Predictions of a model fitted to DFT for possibly hypothetical materials

Calculations on Zn9Au2Sr (No. 12) with ML-r2SCAN yield a plasma frequency ωp of 4.92 eV. Calculations on Cu4PtSr (No. 187) with ML-r2SCAN, from the Fermi surface yield a direction-averaged plasma frequency of 4.98 eV. With ML-r2SCAN, we obtain for PtPdSi2 (No. 31) a plasma frequency ωp of 4.85 eV. With ML-r2SCAN, we obtain for Nb6Ca3CN2 (No. 166) a plasma frequency ωp of 2.77 eV. With ML-r2SCAN, we obtain for Zn2CuPd2Lu (No. 65) an intraband plasma energy at the r2SCAN level of 5.83 eV. With ML-r2SCAN, we obtain for SnPd2LaP (No. 129) a plasma frequency ωp of 4.19 eV. With ML-r2SCAN, we obtain for FeBaSi (No. 129) a plasma frequency ωp of 1.11 eV. Calculations on PdAg3CoLa5 (No. 212) with ML-r2SCAN yield a plasma frequency ωp of 2.57 eV. With ML-r2SCAN, we obtain for Sr5La5Ge2Ru4 (P-1) a plasma frequency ωp of 1.49 eV. With ML-r2SCAN, we obtain for ZrMg3Sc12 (No. 123) a plasma frequency ωp of 1.83 eV. With ML-r2SCAN, we obtain for BiCu2CaN (No. 63) a plasma frequency ωp of 3.84 eV. Calculations on Cu3Pt2Sr (No. 191) with ML-r2SCAN yield a plasma frequency ωp of 5.04 eV. With ML-r2SCAN, we obtain for CuAl6Ti3 (No. 166) a plasma frequency ωp of 2.86 eV. With ML-r2SCAN, we obtain for CuInGe (No. 83) a plasma frequency ωp of 5.89 eV. Calculations on Ga7Ni12Ca5 (No. 166) with ML-r2SCAN yield a plasma frequency ωp of 2.89 eV. With ML-r2SCAN+rVV10, we obtain for Gd2C (Cmce) a plasma frequency ωp of 1.99 eV. Calculations on Ga4Cu16SiNi (I4mm) with ML-r2SCAN yield a plasma frequency ωp of 6.33 eV. Calculations on Zr2PdGa3 (P63/mmc) with ML-r2SCAN yield a plasma frequency ωp of 3.13 eV. With ML-r2SCAN, we obtain for AuAgNb (No. 129) a plasma frequency ωp of 5.39 eV. With ML-r2SCAN, we obtain for Ni2V2MnTa (No. 38) a plasma frequency ωp of 1.90 eV. With ML-r2SCAN, we obtain for Pd9V2Te (No. 123) a plasma frequency ωp of 2.68 eV. Calculations on V2FeNi18Sb2Pt5 (P1) with ML-r2SCAN yield a plasma frequency ωp of 2.34 eV. With ML-r2SCAN, we obtain for YMg16Ba2 (No. 160) a plasma frequency ωp of 2.70 eV. With ML-r2SCAN, we obtain for CoAl3Mn3TiSc4 (No. 160) a plasma frequency ωp of 2.00 eV. With ML-r2SCAN, we obtain for Ti3PdS6 (No. 2) a plasma frequency ωp of 0.97 eV. Calculations on HoTm3CoSi7B4 (Cmcm) with ML-r2SCAN yield a plasma frequency ωp of 3.35 eV. Calculations on Y2RuPSn (No. 123) with ML-r2SCAN yield a plasma frequency ωp of 4.51 eV. With ML-r2SCAN, we obtain for Ru19Dy5Ge12 (No. 36) a plasma frequency ωp of 1.72 eV. Calculations on Y10Sc2Bi3Te4S12 (F-43m) with ML-r2SCAN+rVV10 yield a plasma frequency ωp of 1.93 eV. With ML-r2SCAN, we obtain for Mn2CdZn (Fm-3m) a plasma frequency ωp of 5.01 eV. With ML-r2SCAN, we obtain for Ga7Mg12Ba2 (No. 147) a plasma frequency ωp of 3.37 eV. With ML-r2SCAN, we obtain for La3Mg3OZn2 (No. 189) a plasma frequency ωp of 2.57 eV.